Q: What does ML-DFT (r2SCAN) give for Tl dissolved in Co at 650 K?
A: The Gibbs free energy of grain boundary segregation is -0.92 eV.

Q: What does ML-DFT (r2SCAN) give for In dissolved in Ti at 550 K?
A: The Gibbs free energy of grain boundary segregation is -0.23 eV.

Q: What does ML-DFT (r2SCAN) give for Te in Cu at 900 K?
A: The Gibbs free energy of grain boundary segregation is -0.91 eV.

Q: What does ML-DFT (r2SCAN) give for H dissolved in Au at 650 K?
A: The Gibbs free energy of grain boundary segregation is -0.13 eV.

Q: What does ML-DFT (r2SCAN) give for Bi dissolved in Ti at 650 K?
A: The Gibbs free energy of grain boundary segregation is -0.38 eV.

Task: estimate the ML-DFT (r2SCAN) result for Cl dissolved in Mo at 600 K.
Answer: Gibbs free energy of grain boundary segregation -2.25 eV

Task: estimate the ML-DFT (r2SCAN) result for Br dissolved in Ru at 750 K.
Answer: Gibbs free energy of grain boundary segregation -1.55 eV

Q: What does ML-DFT (r2SCAN) give for As in Cu at 850 K?
A: The Gibbs free energy of grain boundary segregation is -0.58 eV.

Q: What does ML-DFT (r2SCAN) give for Mg dissolved in Cu at 900 K?
A: The Gibbs free energy of grain boundary segregation is -0.44 eV.

Q: What does ML-DFT (r2SCAN) give for Ca dissolved in Cu at 650 K?
A: The Gibbs free energy of grain boundary segregation is -1.36 eV.

Q: What does ML-DFT (r2SCAN) give for Mn dissolved in Ag at 650 K?
A: The Gibbs free energy of grain boundary segregation is -0.01 eV.

Task: estimate the ML-DFT (r2SCAN) result for Ba dissolved in Cu at 800 K.
Answer: Gibbs free energy of grain boundary segregation -2.27 eV

Q: What does ML-DFT (r2SCAN) give for H dissolved in Cu at 550 K?
A: The Gibbs free energy of grain boundary segregation is -0.21 eV.

Q: What does ML-DFT (r2SCAN) give for In dissolved in Al at 500 K?
A: The Gibbs free energy of grain boundary segregation is -0.51 eV.

Task: estimate the ML-DFT (r2SCAN) result for Au in Al at 850 K.
Answer: Gibbs free energy of grain boundary segregation -0.43 eV

Task: estimate the ML-DFT (r2SCAN) result for Zr in Ni at 850 K.
Answer: Gibbs free energy of grain boundary segregation -1.11 eV

Q: What does ML-DFT (r2SCAN) give for H in Ir at 600 K?
A: The Gibbs free energy of grain boundary segregation is -0.57 eV.

Task: estimate the ML-DFT (r2SCAN) result for Nb in Al at 900 K.
Answer: Gibbs free energy of grain boundary segregation -0.36 eV

Q: What does ML-DFT (r2SCAN) give for Rh in Cu at 700 K?
A: The Gibbs free energy of grain boundary segregation is -0.13 eV.

Q: What does ML-DFT (r2SCAN) give for Cr dissolved in W at 400 K?
A: The Gibbs free energy of grain boundary segregation is -0.68 eV.

Q: What does ML-DFT (r2SCAN) give for Ge in Ni at 650 K?
A: The Gibbs free energy of grain boundary segregation is -0.37 eV.

Q: What does ML-DFT (r2SCAN) give for Hg in Pt at 600 K?
A: The Gibbs free energy of grain boundary segregation is -0.34 eV.

Q: What does ML-DFT (r2SCAN) give for Zn dissolved in Pt at 700 K?
A: The Gibbs free energy of grain boundary segregation is 0.02 eV.

Q: What does ML-DFT (r2SCAN) give for P dissolved in Cu at 650 K?
A: The Gibbs free energy of grain boundary segregation is -0.85 eV.

Task: estimate the ML-DFT (r2SCAN) result for Zr dissolved in Pt at 600 K.
Answer: Gibbs free energy of grain boundary segregation -0.18 eV

Q: What does ML-DFT (r2SCAN) give for Cr dissolved in Ir at 450 K?
A: The Gibbs free energy of grain boundary segregation is -0.13 eV.

Q: What does ML-DFT (r2SCAN) give for Hf dissolved in Ag at 600 K?
A: The Gibbs free energy of grain boundary segregation is -0.09 eV.

Q: What does ML-DFT (r2SCAN) give for Hg dissolved in Cu at 400 K?
A: The Gibbs free energy of grain boundary segregation is -0.55 eV.

Q: What does ML-DFT (r2SCAN) give for Fe dissolved in Ag at 750 K?
A: The Gibbs free energy of grain boundary segregation is -0.10 eV.

Task: estimate the ML-DFT (r2SCAN) result for C dissolved in Al at 500 K.
Answer: Gibbs free energy of grain boundary segregation -0.49 eV

Q: What does ML-DFT (r2SCAN) give for Zn dissolved in W at 550 K?
A: The Gibbs free energy of grain boundary segregation is -0.92 eV.

Q: What does ML-DFT (r2SCAN) give for Zr dissolved in Al at 800 K?
A: The Gibbs free energy of grain boundary segregation is -0.43 eV.